README: all listed values are machine-learned estimates of what the stated method would give and should not be cited as calculations or measurements. Some random noise has been added.

Estimated HSE06 predicts the attachment energy (one extra neutral interstitial joining a neutral cluster, positive if bound) for the defect in germanium made by adding an extra O atom between lattice sites to a cluster of three Sn substituted next to a vacancy to be 2.0 eV.
Applied to interstitial Zn trapped by a vacancy decorated with two Al on adjacent substitutional sites in Ge (Fd-3m) (remark: all defects neutral), estimated HSE06 gives the interstitial-to-cluster binding energy as about 3.4 eV.
The predicted defect-defect binding energy for one Sc atom in place of a host Si atom directly beside Be on the Si sublattice in Si (remark: all defects neutral), using estimated HSE06, is 1.7 eV.
For the defect in Ge made by adding a single Cl interstitial to a single BiV defect, the estimated HSE06 interstitial trapping energy (energy before capture minus energy after, neutral charge states throughout) is 2.7 eV.
Estimated HSE06 puts the interstitial-to-cluster binding energy for a vacancy whose nearest neighbours include one P in germanium after capturing a single Co interstitial (remark: all defects neutral) at about 3.6 eV.
At the estimated HSE06 level, the interstitial trapping energy (energy before capture minus energy after, neutral charge states throughout) for the Al_i defect trapped by a vacancy decorated with four Se on adjacent substitutional sites in Ge (Fd-3m) is 1.8 eV.
System: Y at a site normally held by Ge and Se occupying one Ge site on neighbouring sites in Ge (Fd-3m); functional: estimated HSE06; pair dissociation energy (energy needed to split the neutral pair into isolated neutral defects): 2.35 eV.
